Surrogate-model predictions

Formula  Method  Remark  Work of separation [J/m²]
Mg(0001) on Ca-ended CaTiO3(010) (orthorhombic perovskite structure)  ML-estimated r2SCAN+rVV10  this method failed a lab check: a work of adhesion's change between two substrates  0.74
film of NbAu2(11-20) on KI(110)  ML-estimated r2SCAN+rVV10  this method failed a lab check: work of separation  0.73
film of Pd(001) on Mo2N(100)  ML-estimated r2SCAN+rVV10  this method has passed no lab check, and failed one on pairs that react  3.72
film of MoP2(010) on Pd(111)  ML-estimated r2SCAN+rVV10  -  3.2
film of CoGa(110) on Au(111)  ML-estimated r2SCAN+rVV10  -  2.6
film of FeAl6(001) on MgH2(110)  ML-estimated r2SCAN+rVV10  this method failed a lab check: work of separation  0.91
film of HfTe3(001) on CaTi2O4(010)  ML-estimated r2SCAN+rVV10  -  1.36
film of YbHg(100) on Mo5Ge3(100)  ML-estimated r2SCAN+rVV10  -  2.55
film of Pb2O3(10-1) on KCuO2(010)  ML-estimated r2SCAN+rVV10  -  0.4
film of ZrW2(111) on LuS(100)  ML-estimated r2SCAN+rVV10  -  2.5
P63/mmc SrAgP(10-10) on P4mm BaTiO3(210)  ML-estimated r2SCAN+rVV10  -  0.99
film of Cs2PbCl6(100) on BaSnF6(10-10)  ML-estimated r2SCAN+rVV10  -  0.35
film of BaZnF4(010) on AgLaOS(001)  ML-estimated r2SCAN+rVV10  -  0.44
P63/mmc Pm(0001) on Fd-3m LaMg2(110)  ML-estimated r2SCAN+rVV10  -  1.91
film of Cu(100) on YGe3(021)  ML-estimated r2SCAN+rVV10  -  2.3
F-43m InP(100) on F-43m BeTe(110)  ML-estimated r2SCAN+rVV10  -  1.01